Approximate values from a learned model for real and hypothetical materials (not first-principles results).

We ran ML-r2SCAN+rVV10 with HSE06 band edges on Cmc21 Ca3Ti2O7(100) on Pbcn BiVO4(010) and found that its valence band offset (film relative to the substrate) is 0.27 eV.
When Al6Zn2Ni15B3Pt6 (space group No. 1) is calculated with ML-r2SCAN meta-GGA, the formation energy from the elements is -0.47 eV atom⁻¹.
We ran ML-r2SCAN meta-GGA on MnS (space group Fm-3m) and found that its direction-averaged coefficient of linear thermal expansion (CLTE) at 300 K is 15.1 ppm/°C.
We ran ML-RPBE on the (001) surface of Sr3La3Sb8Pt6 (space group Cmce) and found that its Ead of H using RPBE is -0.09 eV.